These calculated values have been blurred a little, so none is exact.

Entry for Si0.75Ge0.25 on (001) Si with Sn substitution for either Ge or Si at the interface (1.69×10¹⁴ per cm²) (remark: the alloy is an ordered stand-in): approximate r2SCAN meta-GGA energy on the Si site in the first atomic layer of Si0.75Ge0.25 relative to the main interface site = 0.0 eV.
For a system consisting of silicon contacted by amorphous Ti0.33Si0.67 (sample 4) with Al in place of Si at site 2 of plane 2 (4 neighboring Si atoms), the approximate HSE06 with spin–orbit coupling segregation energy with respect to a bulk site is about -0.94 eV.
Approximate r2SCAN meta-GGA puts the E_b (solute–vacancy, positive = attractive) for diffusion of Ir-site Ga via Ir vacancies in iridium at 0.12 eV.
If you need the barrier height for holes going from In2Se3-oct to BN for BN on In2Se3-oct (remark: this method failed a lab check: barrier for holes), approximate r²SCAN+rVV10 with HSE06 band edges gives about -0.21 eV.
In approximate r2SCAN meta-GGA, the barrier height for holes going from InAs to GaSb associated with the InAs-on-GaSb(001) heterointerface is about -0.38 eV.
Q: What is the approximate r²SCAN+rVV10 work of separation W_sep for bilayer PbBi2S4 (remark: this method failed a lab check: work of separation)? A: about 0.3 J/m².
The approximate r²SCAN+rVV10 with HSE06 band edges prediction for the barrier height for electrons going from MoSeS to WSTe of 1L-WSTe/1L-MoSeS (remark: unreliable, as it has next to no gap) is 1.07 eV.
The short answer is that the approximate dielectric-dependent hybrid with spin–orbit coupling barrier height for electrons going from La0.5Bi0.5ScO3 to K0.5Na0.5NbO3 for La0.5Bi0.5ScO3/K0.5Na0.5NbO3 on La0.5Y0.5Al0.25Lu0.75O3(001) (remark: this method failed a lab check: barrier for electrons) is about -1.70 eV.
Next is 1L HfS2 on a Cu(110) electrode, where approximate r²SCAN+rVV10 puts the rigid work of separation at about 0.91 J/m².
Modelling GeSe on GeH with approximate r²SCAN+rVV10 with HSE06 band edges, one finds that the barrier height for electrons going from GeH to GeSe is -0.4 eV.
With the approximate r²SCAN with HSE06 band edges functional, the p-type Schottky barrier height for CrB on Ga2AsP(001) (remark: this method failed its lab check) works out to about 0.64 eV.
For diffusion of Sc-site Y via Sc vacancies in scandia (Ia-3, #206, bixbyite, q=-3), we find the approximate r2SCAN meta-GGA E_m (3D, upper bound) to be about 2.59 eV.
Turning to a Σ = 11 (113) CSL boundary in copper with C inserted in void 1 and S in place of the loosely packed Cu atom, the approximate r²SCAN (Ansatz, relaxing) segregation energy normalized by the number of defects amounts to -0.06 eV.
This section concerns diffusion of Mg-site Ti via Mg vacancies in magnesia (q=0), whose highest saddle-point energy for solute jumps in approximate HSE06 hybrid DFT is 2.77 eV.
For Ti on Hf's site next to interstitial H in HfSiO4 (I41/amd), approximate HSE06 hybrid DFT gives the pairing energy for Fermi level at the conduction band minimum (energy cost of separating the pair) as about -0.21 eV.
System: the vacancy-vacancy pair (VGe–VSi) in zinc blende Si0.5Ge0.5 (an ordered alloy) (remark: v_Ge–v_Si can rearrange into a lower defect); functional: approximate HSE06 hybrid DFT; (−/2−) defect level below the bottom of the conduction band: about 0.20 eV.
For reference, the approximate r2SCAN meta-GGA E(solute at interface) − E(solute in bulk GaN) for Sc_Al or Sc_Ga at the Al0.25Ga0.75N/GaN(0001) interface (2.85×10¹⁴ per cm²) is -0.02 eV.
